Estimates from a network trained on simulations for real and hypothetical materials (not simulated directly)

Task: estimate the ML-r2SCAN+rVV10 result for the (110) face of Sn(OH)Cl (Cmc2₁).
Answer: ionization energy 6.14 eV

Task: estimate the ML-r2SCAN result for the (01-2) surface of CdAl2SnN4 (P1).
Answer: ionization energy 5.21 eV

Q: What does ML-r2SCAN give for the (110) face of BeZnSe₂ (I4̄2d)?
A: The ionization energy is 6.15 eV.

Q: What does ML-r2SCAN give for the (10-1) surface of Sr5Ti2N6 (C2/c)?
A: The ionization energy is 2.14 eV.

Q: What does ML-r2SCAN give for the (101̄7) face of Li₂BiTaO₆ (R3)?
A: The ionization energy is 6.54 eV.

Q: What does ML-r2SCAN give for the (110) face of Ag₂BeSiC₂ (I4̄2d)?
A: The ionization energy is 4.71 eV.

Q: What does ML-r2SCAN give for the (112̄0) face of Er₇CuI₁₂ (R3̄) (remark: 4f levels left out)?
A: The ionization energy is 4.00 eV.

Task: estimate the ML-r2SCAN+U+rVV10 result for the (211) surface of Ba4OSe2S (Imma).
Answer: ionization energy 4.01 eV

Q: What does ML-r2SCAN give for the (100) face of AgSrTbWO₆ (F4̄3m) (remark: 4f levels left out)?
A: The ionization energy is 4.63 eV.

Task: estimate the ML-r2SCAN result for the (120) face of BH₃Se (Pmc2₁).
Answer: ionization energy 6.57 eV

Q: What does ML-r2SCAN+rVV10 give for the (010) surface of PbO (Pmn21)?
A: The ionization energy is 4.94 eV.

Task: estimate the ML-r2SCAN+rVV10 result for the (101) face of MgMnSi₄As₄Cl₄ (Pmm2).
Answer: ionization energy 5.26 eV

Task: estimate the ML-r2SCAN result for the (100) face of Rb₂HgSnTe₄ (I4̄2m).
Answer: ionization energy 5.45 eV

Task: estimate the ML-r2SCAN result for the (010) surface of Ag2ZnIn2Se5 (Cm).
Answer: ionization energy 5.68 eV

Task: estimate the ML-r2SCAN result for the (010) surface of CdCoTe2 (Pmc21).
Answer: ionization energy 5.09 eV

Task: estimate the ML-r2SCAN result for the (11-20) surface of InGaAs2 (R3m).
Answer: ionization energy 5.09 eV

Task: estimate the ML-r2SCAN result for the (100) surface of Mg2RhTiTaO8 (C2).
Answer: ionization energy 4.91 eV

Task: estimate the ML-r2SCAN result for the (100) face of C₃₀H₃₀O₆S₂ (C2).
Answer: ionization energy 4.97 eV

Q: What does ML-r2SCAN+rVV10 give for the (001) face of Cs₂LiTaSe₄ (Fddd)?
A: The ionization energy is 4.92 eV.

Task: estimate the ML-r2SCAN result for the (021) surface of SrGa2O4 (P21/c).
Answer: ionization energy 5.66 eV

Q: What does ML-r2SCAN+rVV10 give for the (101) surface of Sr2GaSbS5 (Pnma)?
A: The ionization energy is 5.09 eV.

Q: What does ML-r2SCAN+U+rVV10 give for the (001) face of Na₂Mg₃Cr₅O₁₀ (P1̄)?
A: The ionization energy is 2.73 eV.

Task: estimate the ML-r2SCAN result for the (101) surface of HgCdSeS (I212121).
Answer: ionization energy 5.87 eV

Q: What does ML-r2SCAN give for the (101̄) face of NaFeO₂ (C2/m)?
A: The ionization energy is 4.35 eV.

Task: estimate the ML-r2SCAN+rVV10 result for the (011̄) face of Zn₃Si₂Ag₆GeS₁₂ (P1).
Answer: ionization energy 5.90 eV

Task: estimate the ML-r2SCAN result for the (001) face of PmAlO₃ (Pnma) (remark: 4f levels left out).
Answer: ionization energy 6.49 eV

Q: What does ML-r2SCAN+rVV10 give for the (011) face of ordered LuI₀.₅Br₂.₅ (F222)?
A: The ionization energy is 7.12 eV.

Task: estimate the ML-r2SCAN+rVV10 result for the (112̄0) face of MgAlSbTe (R3m).
Answer: ionization energy 5.39 eV

Q: What does ML-r2SCAN give for the (110) surface of CaZrF6 (Cmme)?
A: The ionization energy is 9.53 eV.

Task: estimate the ML-r2SCAN+U result for the (110) surface of LiSr2Ni4AlO8 (P2/m).
Answer: ionization energy 3.99 eV

Q: What does ML-r2SCAN+rVV10 give for the (010) face of Rb₂HgBe₂S₄ (I222)?
A: The ionization energy is 4.86 eV.

Q: What does ML-r2SCAN+rVV10 give for the (110) surface of CdZrN2 (I-42d)?
A: The ionization energy is 4.31 eV.